# Output of a DFT surrogate for known or invented materials (not first-principles results)

Ni2P/Ge(110) interface
functional: ML-r2SCAN with HSE06 band edges
remark: this method failed a lab check
n-SBH: 0.6 eV

FrRbS2(112) surface [Imm2, No. 44], from the bulk band edges
functional: ML-r2SCAN
ionization energy: 3.2 eV

Re3B on AlAs(001)
functional: ML-r2SCAN with HSE06 band edges
remark: this method failed a lab check
n-SBH: 0.9 eV

Mo3Al2C(110) [P4132]/IrAs3(100) [Im-3]
functional: ML-r2SCAN+rVV10 with HSE06 band edges
remark: this method failed a lab check
n-SBH: 1.0 eV

bilayer SeI2
functional: ML-r2SCAN+rVV10
remark: this method failed a lab check
work of separation: 0.23 J/m²

dialuminum triselenide (Al2Se3) [I41/amd, No. 141], missing selenium atom, under the most favorable growth conditions for the defect
functional: ML-r2SCAN with HSE06 band edges
remark: further charges may be stable
ΔHf (EF = E_VBM + Eg/2): 0.8 eV

PdAs2(100) [Pa-3]/HfSe2(0001) [P-3m1]
functional: ML-r2SCAN+rVV10 with HSE06 band edges
remark: this method failed a lab check
n-SBH: 0.3 eV

CdS(110) [F-43m]/Zr3GeO8(103) [I-42m] interface, coincidence cell 2
functional: ML-r2SCAN+rVV10
remark: this method failed a lab check
work of separation: 1.0 J/m²

Ca6Bi2AsP [P21/c, No. 14], nitrogen incorporated on the arsenic sublattice
functional: ML-HSE06
remark: further charges may be stable
transition level ε(0/-) measured from the VBM: 1.6 eV

Mn3FeGe3 [P-6c2], (0001) surface
functional: ML-PBEsol
surface energy: 1.7 J/m²

MoTc2C2 [P63/mmc, No. 194], C_i diffusion, path: the easiest
functional: ML-r2SCAN on a learned potential's paths
migration energy ΔEm: 1.4 eV

Y2Te5O13 [P-1, No. 2]
functional: ML-r2SCAN+rVV10, averaged at 300 K
direction-averaged hole mass: 2.4 m_e

Er3Si5/AlN(10-10) interface
functional: ML-r2SCAN
interface energy: 1.3 J/m²

monocalcium dialuminate (CaAl4O7) [C2/c, No. 15], lanthanum incorporated on the calcium sublattice
functional: ML-HSE06
remark: further charges may be stable
transition level ε(+/0) measured from the VBM: 5.7 eV

Ti5Ru6Zn(111) surface [Immm, No. 71]
functional: ML-r2SCAN+rVV10
surface energy: 3.1 J/m²

amorphous SiO2/HfO2 with an oxide layer of 75% Mg and 25% W
functional: ML-r2SCAN
remark: a learned potential made the glass; this method failed a lab check; the HfO2 is largely crystalline
shift in threshold voltage: -0.26 V

NaLi4Cu3F12 [Im-3]
functional: ML-r2SCAN
remark: without LO-TO splitting
maximum zone-center phonon frequency (no LO-TO splitting): 530 1/cm

Zr20RhBi11(100) surface [Amm2, No. 38]
functional: ML-r2SCAN
work function φ: 3.7 eV

zinc orthosilicate (Zn2SiO4) [I-42d, No. 122], hydrogen interstitial
functional: an ML model of the study of a defect (r2SCAN, against HSE06's band edges)
remark: further charges may be stable
defect formation enthalpy at mid-gap EF under the growth conditions most favourable to the defect: 0.5 eV

P63/mmc Er(0001) on Pbcn CaB2O4(101)
functional: ML-r2SCAN+rVV10
remark: this method failed a lab check
work of separation: 1.3 J/m²

Tl2HfF6(001) surface [Pnma, No. 62]
functional: ML-r2SCAN+U+rVV10
ionization energy: 7.0 eV

TiC(100) contact to monolayer SnSe2
functional: ML-r2SCAN+rVV10
unrelaxed work of separation W_sep: 0.6 J/m²

amorphous tungsten-arsenic-selenium (26 at.% W, 52 at.% As and 22 at.% Se)
functional: ML-r2SCAN+rVV10
remark: a learned potential made the glass
formation energy per atom: -0.1 eV atom⁻¹

Ba3La3NbAl2O13 [P-1, No. 2]
functional: ML-r2SCAN
B0: 116 GPa